Compound  Space group  System  Functional  Surface energy [J/m²]
Li2Ag2HgAsHBr10  P4mm  (001) surface  ML-r2SCAN+rVV10  0.19
bismuth copper iridium oxide (BiCuIrO5)  #9  (010) surface  ML-DFT (r2SCAN)  0.94
yttrium iridium silicide (Y3Ir7Si2)  #166  (01-12) surface  ML-DFT (r2SCAN)  1.98
Ti-Sn compound TiSn  #221  (110) surface  ML-DFT (r2SCAN)  0.72
Be-Sn compound BeSn2  #141  (102) surface  ML-DFT (r2SCAN)  0.54
K3Mg2Tl3SnS9  C2/m  (112) surface  ML-r2SCAN+rVV10  0.38
Y2Si14Co3  Pm  (101) surface  ML-DFT (r2SCAN)  1.31
Na2AlNb2O4La6·2H2O(21-1)  #14  -  ML-DFT (r2SCAN)  0.84